Surrogate-model predictions

Crystal	Functional	Remark	Work of separation W_sep [J m⁻²]
Pnnm CrB4(001) on P6/mmm La10Si8O3(10-10)	surrogate r²SCAN+rVV10	-	2.83
orthorhombic Pd₃Te₂(010) with a cubic LaZn(110) overlayer	surrogate r²SCAN+rVV10	-	2.34
Cmc21 BaZnF4(010) on P4/nmm LaOF(100)	surrogate r²SCAN+rVV10	-	1.3
P63/mmc Ru(0001) on R-3c NaNO3(0001)	surrogate r²SCAN+rVV10	this method failed a lab check: work of separation	0.82
Fddd TiSi2(111) on Fm-3m La(100)	surrogate r²SCAN+rVV10	-	2.75
cubic Laves phase PrMg₂(100) with a body-centered cubic Li(110) overlayer	surrogate r²SCAN+rVV10	-	1.3
cubic RbCl(100) with a tetragonal BAsO₄(100) overlayer	surrogate r²SCAN+rVV10	-	0.21
Pm-3m TmIn3(100) on P42/mnm SnO2(110)	surrogate r²SCAN+rVV10	this method failed a lab check: work of separation	2.43
cubic perovskite RbCaF₃(100) with a tetragonal Zr₉S₂(001) overlayer	surrogate r²SCAN+rVV10	this method failed a lab check: work of separation	0.93
cubic Ir(111) with a CuAu-I-type MnPt(110) overlayer	surrogate r²SCAN+rVV10	-	4.56
hexagonal Zr(0001) with a rhombohedral Ti₂O₃(0001) overlayer	surrogate r²SCAN+rVV10	-	2.21
cubic ZrOS(110) with a hexagonal YB₂(11-20) overlayer	surrogate r²SCAN+rVV10	this method failed a lab check: work of separation	2.37
orthorhombic SrSnO₃(101) with a tetragonal Cu₂ZnSnSe₄(001) overlayer	surrogate r²SCAN+rVV10	-	1.62
Ce(111)/N-terminated tungsten carbide-type TaN(0001) interface	surrogate r²SCAN+rVV10	this method has passed no lab check, and failed one on pairs that react	5.56
tetragonal Cs₂HgO₂(101) with an orthorhombic YCuS₂(100) overlayer	surrogate r²SCAN+rVV10	-	0.3
Cmcm TiSi2(021) on Pm-3m SrHg(110)	surrogate r²SCAN+rVV10	-	1.78